Surrogate-model predictions

formula; space group; case; functional; migration barrier [eV]
SiC; P63mc; Cd migration by the vacancy mechanism, 4H, on Si's site, paired with a vacancy of Si, charge -1; ML-HSE; 4.1